Surrogate-model predictions

α-quartz SiO2 [P3221], Lu on Si's site next to interstitial Cu / surrogate HSE06 / equilibrium binding energy at the valence band's top 0.47 eV
GaN [P63mc], Zr migration by the interstitial mechanism, wurtzite, charge +4 / ML-r2SCAN / rate-limiting migration barrier 1.7 eV
argutite (GeO2), Sb on Ge's site next to interstitial C / ML-HSE06 (remark: shallow levels aren't counted) / +1/-1 ionization level above the VBM 3.74 eV
β-Ga2O3, K atom occupying a Ga site next to S in place of one O atom / ML-predicted HSE06 (remark: shallow levels aren't counted) / transition level above valence band (+3/+2) 1.21 eV
crystalline InGaZnO4, with Ga and Zn ordered in rows, fluorine atom at an interstitial site beside scandium on the indium site / surrogate HSE06 / binding energy (positive if they attract) (Sc_In(0) + F_i(+2) → Sc_In–F_i(+2)) 0.41 eV
α-Al2O3, H interstitial beside Be on the Al site / ML-predicted HSE06 / binding energy (positive if they attract) (between neutral defects) 6.12 eV
2H-WS2 [P63/mmc], I on S's site next to Ta on W's site / ML-predicted HSE06 / binding energy (positive if they attract) (I_S(+1) + Ta_W(-1) → I_S–Ta_W(0)) 0.6 eV
AlN [P63mc], P substituting Al and migrating via a Al vacancy with charge -1, wurtzite / ML-estimated HSE06 / migration barrier 3.47 eV
monoclinic HfO2, As_O-Ba_Hf complex / ML-estimated HSE06 (remark: shallow levels aren't counted) / +5/+3 ionization level above the VBM 1.3 eV
c-Si, Be atom occupying a Si site paired with a Sn_Si substitution / ML-predicted HSE06 / binding energy (positive if they attract) (Be_Si(-2) + Sn_Si(0) + 2 h⁺ → Be_Si–Sn_Si(0)) 0.57 eV
SiC [F-43m], interstitial Ta atom, q = 0, 3C / ML-estimated r2SCAN / activation energy for migration 1.59 eV
ZnTe [F-43m], interstitial Ti atoms with charge 0, zinc-blende / ML-estimated r2SCAN / diffusion barrier 1.15 eV
GaAs [F-43m], Fe migration by the interstitial mechanism, zinc-blende, charge 0 / estimated HSE06 / migration energy 0.53 eV
In2O3 [Ia-3], +1 state of the interstitial P atom, bixbyite / ML-predicted r2SCAN / migration barrier 1.41 eV
diamond-cubic Ge, Au_Ge-B_Ge pair / ML-estimated HSE06 / binding energy with pair and constituents neutral 0.04 eV
Ru, vacancy-assisted Y on Ru sites (with V_Ru), hcp / surrogate r2SCAN / migration enthalpy 2.53 eV